{"formula": "AcGaO6PbSr(10-1) slab", "sg": "P21/m, #11", "xc": "ML-r²SCAN", "surface energy per unit area [J m-2]": 1.12}
{"formula": "Cl4I2Rb2Tc(101) slab", "sg": "I4/mmm, #139", "xc": "ML-r2SCAN+rVV10", "surface energy per unit area [J m-2]": 0.19}
{"formula": "MgAl2GeN4", "sg": "Pc", "case": "(010) surface", "xc": "ML-r²SCAN", "surface energy per unit area [J m-2]": 2.06}
{"formula": "O53Pb(100) slab", "sg": "F-43m, #216", "xc": "ML-r²SCAN", "surface energy per unit area [J m-2]": 0.13}
{"formula": "LaNbO6Pt(001) slab", "sg": "Pc, #7", "xc": "ML-r²SCAN", "surface energy per unit area [J m-2]": 1.30}
{"formula": "Ag3Cl6Cu(01-12) slab", "sg": "R-3, #148", "xc": "ML-r2SCAN+U+rVV10", "surface energy per unit area [J m-2]": 0.33}
{"formula": "ZrNbCo2", "sg": "P4/mmm", "case": "(110) surface", "xc": "ML-r2SCAN+rVV10", "surface energy per unit area [J m-2]": 2.31}
{"formula": "Cu2Pa5Ca10Si4S18", "sg": "R-3m", "case": "(0001) surface", "xc": "ML-r2SCAN+rVV10", "surface energy per unit area [J m-2]": 0.75}
{"formula": "CrBiSbC3N3", "sg": "I4mm", "case": "(105) surface", "xc": "ML-r2SCAN+U+rVV10", "surface energy per unit area [J m-2]": 0.59}
{"formula": "tetragonal davemaoite (CaO3Si)", "case": "(211) facet", "xc": "ML-r²SCAN", "surface energy per unit area [J m-2]": 0.98}
{"formula": "PrRhS3(010) slab", "sg": "Cmcm, #63", "xc": "ML-r²SCAN", "surface energy per unit area [J m-2]": 0.94}
{"formula": "K2Se(102) slab", "sg": "Pnma, #62", "xc": "ML-r2SCAN+rVV10", "surface energy per unit area [J m-2]": 0.34}
{"formula": "BiO3Zn(010) slab", "sg": "P21/c, #14", "xc": "ML-r²SCAN", "surface energy per unit area [J m-2]": 0.72}
{"formula": "Al2Co2Sc3Y3(112) slab", "sg": "I-42d, #122", "xc": "ML-r²SCAN", "surface energy per unit area [J m-2]": 1.30}
{"formula": "Sc2SnO5", "sg": "Cmcm", "case": "(010) surface", "xc": "ML-r²SCAN", "surface energy per unit area [J m-2]": 1.18}
{"formula": "Sc3Rh2", "sg": "P4/mmm", "case": "(201) surface", "xc": "ML-r²SCAN", "surface energy per unit area [J m-2]": 1.50}